Surrogate-model predictions

HfO2 (Pca21), migration of interstitial palladium, polar orthorhombic, charge +2 | ML-predicted r2SCAN | migration energy: 2.17 eV
wurtzite BeO (P63mc), substitutional bromine on the oxygen sublattice next to a chromium atom at an interstitial site | ML-HSE06 | binding energy with pair and constituents neutral: 1.98 eV
wurtzite GaN, interstitial C next to interstitial Na | ML-predicted HSE06 (remark: shallow levels aren't counted) | +2/+1 level below the conduction band minimum: 1.9 eV
diamond cubic Si, Cr interstitial immediately neighbouring a single Ag atom replacing Si | ML-predicted HSE06 (remark: shallow levels aren't counted) | transition level above valence band (0/-1): 0.89 eV
β-Si3N4, vacancy of Si next to interstitial Cr | ML-HSE06 (remark: shallow levels aren't counted) | ε(-1/-2) referenced to the valence band edge: 2.54 eV
alpha-quartz SiO2 (P3221), one As atom in place of a host O atom and one Sr atom in place of a host Si atom on neighbouring sites | ML-predicted HSE06 (remark: shallow levels aren't counted) | (0/-1) level measured from the valence band maximum: 3.63 eV
SiC, Co_Si–V_Si pair [+1], 3C | ML-r2SCAN | activation energy for migration: 5.48 eV
SnO (P4/nmm), 0 state of interstitially diffusing Fe, tetragonal | estimated r2SCAN | rate-limiting migration barrier: 0.7 eV